Machine-learning estimates, not calculations

ML-estimated r²SCAN+rVV10 predicts that a Sc₂C(0001)/MoSi₂(101) stack has a work of separation W_sep of 3.48 J/m^2. ML-estimated r²SCAN+rVV10 predicts that a ZrN(100)/RbLuO₂(101̄4) stack (remark: this method failed a lab check: work of separation) has a work of separation W_sep of 1.45 J/m^2. ML-estimated r²SCAN+rVV10 predicts that a CsAuCl₃(001)/In₂S₃(001) stack has a work of separation W_sep of 0.21 J/m^2. ML-estimated r²SCAN+rVV10 predicts that a MgCu₂(100)/YbHg(100) stack has a work of separation W_sep of 2.24 J/m^2. ML-estimated r²SCAN+rVV10 gives a PtSb(101̄0)/PdGe(101) stack a work of separation W_sep of 1.55 J/m^2. ML-estimated r²SCAN+rVV10 gives a V(110)/NbP(101) stack a work of separation W_sep of 4.97 J/m^2. ML-estimated r²SCAN+rVV10 predicts that a LaLuO₃(100)/CeO₂(111) stack has a work of separation W_sep of 1.63 J/m^2. ML-estimated r²SCAN+rVV10 predicts that a LuPd(100)/ZrW₂(100) stack has a work of separation W_sep of 3.8 J/m^2. ML-estimated r²SCAN+rVV10 gives a β-Co(111)/SrCN₂(112̄0) stack (remark: this method failed a lab check: work of separation) a work of separation W_sep of 0.64 J/m^2. ML-estimated r²SCAN+rVV10 predicts that a La₁₀Si₈O₃(101̄0)/La₄Ti₃O₁₂(011̄2) stack (remark: this method failed a lab check: work of separation) has a work of separation W_sep of 1.63 J/m^2. ML-estimated r²SCAN+rVV10 gives a body-centered cubic W(100)/NaLuS₂(101̄4) stack (remark: this method failed a lab check: work of separation) a work of separation W_sep of 1.57 J/m^2. ML-estimated r²SCAN+rVV10 predicts that a V₂AlC(0001)/BiI₃(011̄2) stack (remark: this method failed a lab check: work of separation) has a work of separation W_sep of 2.23 J/m^2. ML-estimated r²SCAN+rVV10 gives a Nb₃Si₂(110)/MoB₂(011̄2) stack a work of separation W_sep of 4.1 J/m^2. ML-estimated r²SCAN+rVV10 predicts that R-3m PtCoO2(0001) on P4/nmm Ta2Se(001) has a work of separation W_sep of 2.63 J/m^2. ML-estimated r²SCAN+rVV10 gives a CaTiO₃(010)/cubic C(100) stack a work of separation W_sep of 3.15 J/m^2. ML-estimated r²SCAN+rVV10 gives I41/amd Sn(100) on P-4m2 InGaP2(100) [zincblende (110)] (remark: this method failed a lab check: work of separation) a work of separation W_sep of 0.82 J/m^2. ML-estimated r²SCAN+rVV10 gives a film of Sr(111) on Nb₂C(011̄1) (anti-CdI2 type) (remark: this method has passed no lab check, and failed one on pairs that react) a work of separation W_sep of 1.75 J/m^2. ML-estimated r²SCAN+rVV10 gives P63/mmc TaS2(0001) on P63/mmc InGaO3(0001) (remark: this method failed a lab check: work of separation) a work of separation W_sep of 0.27 J/m^2. ML-estimated r²SCAN+rVV10 predicts that a TaS₂(0001)/Ni(110) stack has a work of separation W_sep of 2.18 J/m^2. ML-estimated r²SCAN+rVV10 gives a Ni₃B(010)/WC(112̄0) stack a work of separation W_sep of 5.03 J/m^2. ML-estimated r²SCAN+rVV10 gives a Ni₃P(101)/Ag₂SiO₃(010) stack (remark: this method failed a lab check: work of separation) a work of separation W_sep of 2.09 J/m^2. ML-estimated r²SCAN+rVV10 gives a Mo(110)/Nb₃Si₂(111) stack a work of separation W_sep of 4.36 J/m^2. ML-estimated r²SCAN+rVV10 predicts that a TiSi₂(111) (Fddd)/BaMg₂Sb₂(101̄1) stack (remark: this method failed a lab check: work of separation) has a work of separation W_sep of 0.98 J/m^2. ML-estimated r²SCAN+rVV10 gives a Co₂MnSi(111)/In₂Ge₂O₇(110) stack (remark: this method failed a lab check: work of separation) a work of separation W_sep of 2.21 J/m^2. ML-estimated r²SCAN+rVV10 predicts that Pm-3m Ti3AlC(100) on Fm-3m KF(100) (remark: this method failed a lab check: work of separation) has a work of separation W_sep of 0.51 J/m^2. ML-estimated r²SCAN+rVV10 gives a Sr₂Nb₂O₇(010)/Si(110) stack a work of separation W_sep of 1.25 J/m^2. ML-estimated r²SCAN+rVV10 gives an ErMg(100)/MgIn₂S₄(100) stack (remark: this method failed a lab check: work of separation) a work of separation W_sep of 3.46 J/m^2. ML-estimated r²SCAN+rVV10 gives a Pd₃B(001)/Ti₂GaC(0001) stack a work of separation W_sep of 4.4 J/m^2. ML-estimated r²SCAN+rVV10 gives Cmc21 WP2(010) on Pnma TiSi(210) a work of separation W_sep of 2.45 J/m^2. ML-estimated r²SCAN+rVV10 predicts that a Cr₅B₃(101)/Zr₃AlN(001) stack has a work of separation W_sep of 4.43 J/m^2. ML-estimated r²SCAN+rVV10 predicts that a LaSn₃(100)/Mo₃Ge(110) stack has a work of separation W_sep of 3.55 J/m^2. ML-estimated r²SCAN+rVV10 gives a LaNi₂(100)/Bi₂TeO₆(010) stack (remark: this method failed a lab check: work of separation) a work of separation W_sep of 3.54 J/m^2.